Property summary for Br4NaNdO12: ML-estimated highest zone-centre phonon frequency, 883 cm⁻¹. Property summary for Dy1.71In0.29O3: ML-estimated highest zone-centre phonon frequency, 628 cm⁻¹. Property summary for Br6Rb2Si: ML-estimated highest zone-centre phonon frequency, 489 cm⁻¹. Property summary for Cu2CaW0.95Te0.05O6: ML-estimated highest zone-centre phonon frequency, 890 cm⁻¹. Property summary for SmScSe3: ML-estimated highest zone-centre phonon frequency, 260 cm⁻¹.